Tc2Re (I4/mmm), (001) surface by ML-DFT (r2SCAN) => work function φ 4.11 eV